Within ML-DFT-r2SCAN, CsClO3 (space group R3m) (remark: without LO-TO splitting) is found to have a highest optical phonon frequency at Γ of 947 cm-1.